{"compound": "CsUO2(NO3)3", "space_group": "R-3c", "system": "neutral N vacancy, N-rich", "method": "ML-DFT-r2SCAN", "defect formation energy [eV]": 2.73}
{"compound": "Ca3S5Ti", "space_group": "I4/mcm", "system": "neutral titanium vacancy (V_Ti), Ti-rich", "method": "ML-r²SCAN+rVV10", "defect formation energy [eV]": 6.60}
{"compound": "La2InN3", "space_group": "C2/c", "system": "neutral N vacancy, N-rich", "method": "ML-DFT-r2SCAN", "defect formation energy [eV]": 1.57}
{"compound": "Mg6GaN5", "space_group": "P63/mcm", "system": "neutral Mg vacancy, Mg-rich", "method": "ML-DFT-r2SCAN", "defect formation energy [eV]": 4.86}
{"compound": "AgAu3S3", "space_group": "R3m", "system": "neutral gold vacancy (V_Au), Au-rich", "method": "ML-DFT-r2SCAN", "defect formation energy [eV]": 0.77}
{"compound": "H18InTbY9", "space_group": "I4/mmm", "system": "neutral yttrium vacancy (V_Y), Y-rich", "method": "ML-DFT-r2SCAN", "defect formation energy [eV]": 2.61}
{"compound": "CO4Zr", "space_group": "C2", "system": "neutral oxygen vacancy (V_O), O-rich", "method": "ML-DFT-r2SCAN", "defect formation energy [eV]": 4.15}
{"compound": "Sr6Si5Sn4Hg3", "space_group": "P3c1", "system": "neutral Sn vacancy, Sn-rich", "method": "ML-DFT-r2SCAN", "defect formation energy [eV]": 1.39}
{"compound": "monocalcium silicate (CaSiO3)", "space_group": "C2/c", "system": "neutral oxygen vacancy (V_O), O-rich", "method": "ML-r²SCAN0", "defect formation energy [eV]": 5.62}
{"compound": "GaHf7N8", "space_group": "Fm-3m", "system": "neutral N vacancy, N-rich", "method": "ML-DFT-r2SCAN", "defect formation energy [eV]": 2.47}
{"compound": "Cu3Nb7O19", "space_group": "P21", "system": "neutral niobium vacancy (V_Nb), Nb-rich", "method": "ML-r²SCAN+U", "defect formation energy [eV]": 7.80}
{"compound": "zinc selenate (ZnSeO4)", "space_group": "Pnma", "system": "neutral selenium vacancy (V_Se), Se-rich", "method": "ML-DFT-r2SCAN", "defect formation energy [eV]": 6.36}
{"compound": "Hf8N27Nb6ScTi12", "space_group": "Fm-3m", "system": "neutral nitrogen vacancy (V_N), N-rich", "method": "ML-DFT-r2SCAN", "defect formation energy [eV]": 0.57}
{"compound": "CsGdMgTe3", "space_group": "R3m", "system": "neutral Te vacancy, Te-rich", "method": "ML-r²SCAN+rVV10", "defect formation energy [eV]": 3.80}
{"compound": "IrZr2", "space_group": "P63/mmc", "system": "neutral zirconium vacancy (V_Zr), Zr-rich", "method": "ML-DFT-r2SCAN", "defect formation energy [eV]": 2.07}
{"compound": "CuSbAs2", "space_group": "I-42d", "system": "neutral Cu vacancy, Cu-rich", "method": "ML-r²SCAN+rVV10", "defect formation energy [eV]": 0.45}
{"compound": "In2W2O9", "space_group": "Pbcn", "system": "neutral In vacancy, In-rich", "method": "ML-DFT-r2SCAN", "defect formation energy [eV]": 8.76}
{"compound": "Ga2IrZr6", "space_group": "P-6m2", "system": "neutral gallium vacancy (V_Ga), Ga-rich", "method": "ML-DFT-r2SCAN", "defect formation energy [eV]": 3.05}
{"compound": "YGa3Ti4O12", "space_group": "Im-3", "system": "neutral O vacancy, O-rich", "method": "ML-r²SCAN+U", "defect formation energy [eV]": 5.23}
{"compound": "As3Na3PSe7", "space_group": "R-3m", "system": "neutral selenium vacancy (V_Se), Se-rich", "method": "ML-r²SCAN+rVV10", "defect formation energy [eV]": 0.73}
{"compound": "ZnInAsSe", "space_group": "Pmn21", "system": "neutral As vacancy, As-rich", "method": "ML-DFT-r2SCAN", "defect formation energy [eV]": 2.78}
{"compound": "Al4AsNaO24Si5Sr5", "space_group": "I-4c2", "system": "neutral oxygen vacancy (V_O), O-rich", "method": "ML-r²SCAN+U", "defect formation energy [eV]": 2.56}
{"compound": "C5Mn2Na3", "space_group": "C2/m", "system": "neutral carbon vacancy (V_C), C-rich", "method": "ML-DFT-r2SCAN", "defect formation energy [eV]": 1.34}
{"compound": "InO2Sc3", "space_group": "Pmmn", "system": "neutral oxygen vacancy (V_O), O-rich", "method": "ML-DFT-r2SCAN", "defect formation energy [eV]": 6.48}
{"compound": "AlCdInSe4", "space_group": "I-4", "system": "neutral indium vacancy (V_In), In-rich", "method": "ML-r²SCAN+rVV10", "defect formation energy [eV]": 4.46}
{"compound": "Mg2O8Sn3", "space_group": "P-6m2", "system": "neutral oxygen vacancy (V_O), O-rich", "method": "ML-DFT-r2SCAN", "defect formation energy [eV]": 3.96}
{"compound": "HfIn2Se6", "space_group": "C2/m", "system": "neutral hafnium vacancy (V_Hf), Hf-rich", "method": "ML-r²SCAN+rVV10", "defect formation energy [eV]": 6.81}
{"compound": "CGe2", "space_group": "Cmmm", "system": "neutral carbon vacancy (V_C), C-rich", "method": "ML-DFT-r2SCAN", "defect formation energy [eV]": 1.93}
{"compound": "Ca3GeO5", "space_group": "I4cm", "system": "neutral oxygen vacancy (V_O), O-rich", "method": "ML-DFT-r2SCAN", "defect formation energy [eV]": 3.85}
{"compound": "Cu2RuY4Zn", "space_group": "R-3m", "system": "neutral zinc vacancy (V_Zn), Zn-rich", "method": "ML-DFT-r2SCAN", "defect formation energy [eV]": 1.13}
{"compound": "In3La2Pt4", "space_group": "Cmce", "system": "neutral indium vacancy (V_In), In-rich", "method": "ML-DFT-r2SCAN", "defect formation energy [eV]": 1.50}
{"compound": "Mn5Sc2S8", "space_group": "I-4m2", "system": "neutral S vacancy, S-rich", "method": "ML-DFT-r2SCAN", "defect formation energy [eV]": 3.96}